A neutral vacancy on the zirconium sublattice in ZnZrN₂ (zinc zirconium nitride) [No. 141] (Zr-rich) was studied in ML-r2SCAN, where its formation energy equals 9.7 eV. Within ML-r2SCAN, a neutral vacancy on the silicon sublattice in Ho₂PdSi (holmium palladium silicide) [No. 38] (Si-rich) is found to have a formation energy of 2.4 eV. A neutral vacancy on the aluminum sublattice in Ti-Mo-Al compound TiMoAl₂ [No. 123] (Al-rich) was studied in ML-r2SCAN, where its formation energy equals 2.6 eV. A neutral vacancy on the copper sublattice in Y-Rh-Cu compound YRhCu₂ [No. 139] (Cu-rich) was studied in ML-r2SCAN, where its formation energy equals 0.4 eV. Within ML-r2SCAN, a neutral vacancy on the chromium sublattice in MgCr₂C (magnesium chromium carbide) [No. 164] (Cr-rich) is found to have a formation energy of 1.9 eV. Within ML-r2SCAN, a neutral vacancy on the nickel sublattice in Ir-Ni compound Ir₅Ni₃ [No. 65] (Ni-rich) is found to have a formation energy of 1.6 eV. Within ML-r2SCAN, a neutral vacancy on the titanium sublattice in Ti₁₅CrSi₁₆ (titanium chromium silicide) [No. 8] (Ti-rich) is found to have a formation energy of 2.5 eV. Within ML-r2SCAN, a neutral O vacancy in Zn2TiO4 [Fd-3m] (O-rich) is found to have a formation energy of 5.3 eV. A neutral vacancy on the calcium sublattice in AlCa₁₄Ge₇Pd₁₆Y₂ [No. 187] (Ca-rich) was studied in ML-r2SCAN, where its formation energy equals 2.2 eV. Within ML-r2SCAN, a neutral vacancy on the oxygen sublattice in Ra₂CuVO₆ (radium copper vanadium oxide) [No. 225] (O-rich) is found to have a formation energy of 0.3 eV. Within ML-r2SCAN, a neutral vacancy on the oxygen sublattice in Ca₂CdO₃ (calcium cadmium oxide) [No. 164] (O-rich) is found to have a formation energy of 5.1 eV. A neutral vacancy on the oxygen sublattice in Ni₂AlNbO₆ (nickel aluminum niobium oxide) [No. 146] (O-rich) was studied in ML-LDA, where its formation energy equals 5.5 eV. A neutral vacancy on the lanthanum sublattice in La-Sn-Pt-Au compound La₆Sn₅Pt₄Au₅ [No. 11] (La-rich) was studied in ML-r2SCAN, where its formation energy equals 4.0 eV. Within ML-r2SCAN, a neutral Sr vacancy in Sr4PdSe3 [R-3m] (Sr-rich) is found to have a formation energy of 3.9 eV. Within ML-r2SCAN, a neutral Ni vacancy in FeNiPd [C2/m] (Ni-rich) is found to have a formation energy of 1.5 eV. A neutral vacancy on the oxygen sublattice in Mg₂MoO₅ (magnesium molybdenum oxide) [No. 11] (O-rich) was studied in ML-r²SCAN+U, where its formation energy equals 3.7 eV. Within ML-r2SCAN, a neutral Al vacancy in Cu3Al [Pm-3m] (Al-rich) is found to have a formation energy of 1.8 eV. A neutral Rh vacancy in Rh2ZrAl [Fm-3m] (Rh-rich) was studied in ML-r2SCAN, where its formation energy equals 1.2 eV. A neutral vacancy on the rhodium sublattice in Ba-Rh-Au compound Ba₈Rh₂Au₃ [No. 12] (Rh-rich) was studied in ML-r2SCAN, where its formation energy equals 0.2 eV. A neutral Co vacancy in Co3V [P63/mmc] (Co-rich) was studied in ML-r2SCAN, where its formation energy equals 1.9 eV. Within ML-r2SCAN, a neutral Sn vacancy in Sn(CN2)2 [Pn-3m] (Sn-rich) is found to have a formation energy of 4.1 eV. A neutral vacancy on the barium sublattice in BaO₇P₂Rb₂ [No. 14] (Ba-rich) was studied in ML-r2SCAN, where its formation energy equals 11.2 eV. A neutral vacancy on the phosphorus sublattice in Zr₂NiP (zirconium nickel phosphide) [No. 38] (P-rich) was studied in ML-r2SCAN, where its formation energy equals 4.6 eV. Within ML-r2SCAN, a neutral vacancy on the oxygen sublattice in C₁₃H₁₀O₅ [No. 2] (O-rich) is found to have a formation energy of 2.5 eV. Within ML-r2SCAN, a neutral vacancy on the selenium sublattice in KNd₂AlSe₅ (potassium neodymium aluminum selenide) [No. 140] (Se-rich) is found to have a formation energy of 2.9 eV. A neutral vacancy on the copper sublattice in Zr-Cu-Zn compound ZrCu₂Zn₃ [No. 194] (Cu-rich) was studied in ML-r2SCAN, where its formation energy equals 0.9 eV. A neutral vacancy on the nitrogen sublattice in Hf₅Mg₁₂N₁₆Si [No. 74] (N-rich) was studied in ML-r2SCAN, where its formation energy equals 3.5 eV. A neutral N vacancy in Ti25U5N29 [P4] (N-rich) was studied in ML-r2SCAN, where its formation energy equals 1.9 eV. Within ML-r²SCAN+U, a neutral vacancy on the oxygen sublattice in Rb₄SrU₃O₁₂ (rubidium strontium uranium oxide) [No. 229] (O-rich) is found to have a formation energy of 4.2 eV. A neutral vacancy on the aluminum sublattice in Zr-Pd-Al compound ZrPdAl [No. 38] (Al-rich) was studied in ML-PBEsol, where its formation energy equals 2.7 eV. A neutral vacancy on the calcium sublattice in calcium pyroniobate [No. 63] (Ca-rich) was studied in ML-r2SCAN, where its formation energy equals 9.9 eV. Within ML-r2SCAN, a neutral vacancy on the oxygen sublattice in ordered Ba₀.₂Ca₀.₈O [No. 12] (O-rich) is found to have a formation energy of 6.7 eV.